Estimates, from a fitted model

# ML-estimated specific electrical resistance [μΩ·cm]; ML-estimated highest phonon frequency [cm⁻¹]
Cr3 W1 = 14.5 319
As12 Fe4 Tb1 = 328 328
Mo2 N3 = 73 820
C1 Cu1 Hf1 In1 = 32.8 551
B2 Ba1 C1 Ni2 = 34.8 960
Cr3 Hf6 P8 = 148 398
Ta0.99V0.01C0.94 = 34.3 612
La0.46Lu0.54Sb = 52 151
Ge2 Mg1 Rh3 = 48.3 330
Gd1 Ni9 Si4 = 76 416
Y3Rh4In13 = 32.6 213
Fe1 Nb1 Sn1 = 112 262
CeP2Ru2 = 118 416
As1 Ge1 Nb1 = 313 297
VGe2 = 110 288
C4 Hf1 Ta1 V1 Zr1 = 108 723
Fe7 Te8 = 462 242
Pb1 Ta1 = 104 180
Mn12 Sm1 = 152 325
Cr4 Ga8 Ti1 = 111 288
CrFeSb = 254 279
BaNi2Ge9 = 47.0 261
WSn = 79 227
Mg1 Na2 = 12.9 210
La1 Mg5 Ni1 = 38.8 275
As1 N1 Zr2 = 143 488
Dy1 Ge1 Pd1 [I4_1md] = 79 222
Cu2 Ga1 Lu1 = 26.9 208
O2 Pd1 V1 = 15.3 727
Rh0.95Co0.05 = 6.7 240
B2 Er1 N1 Ni2 = 46.3 949
Ca5 Ir1 Pb3 = 92 206